compound, symmetry, system, theory, remark, formation energy with Fermi level at valence band top (charge +2) [eV]
Ga₅As₃S₃, "Pmm2, orthorhombic", "S(Ga), Δμ at the growth limit of lowest defect ΔHf", ML-r2SCAN with HSE06 band edges, further charges may be stable, 2.91
Cu₃PSe₃S, "Cm, monoclinic", "Cr(Cu), Δμ at the growth limit of lowest defect ΔHf", ML-r2SCAN with HSE06 band edges, further charges may be stable, 1.72
GaN, P63mc, "V on Ga's site, in the growth that favours it most", ML-r2SCAN with HSE06 band edges, further charges may be stable, -1.88
BaCuTb₃S₇, "P6₃, hexagonal", "V(Ba), Δμ at the growth limit of lowest defect ΔHf", ML-r2SCAN with HSE06 band edges, further charges may be stable, 1.80
Au₈ZnMg₃S₄O₁₂, "C222₁, orthorhombic", "Mgᵢ, Δμ at the growth limit of lowest defect ΔHf", ML-r2SCAN with HSE06 band edges, further charges may be stable, 1.15
KPO₃, "P-1, triclinic", "Oᵢ, Δμ at the growth limit of lowest defect ΔHf", ML-r2SCAN with HSE06 band edges, further charges may be stable, 1.83
wolframite-type NbGaO₄, -, "V(Ga), Δμ at the growth limit of lowest defect ΔHf", ML-r2SCAN with HSE06 band edges, further charges may be stable, 2.85
FeSr₂P₂, "Ibam, orthorhombic", "Sr(Fe), Δμ at the growth limit of lowest defect ΔHf", ML-r2SCAN+rVV10 with HSE06 band edges, further charges may be stable, 2.08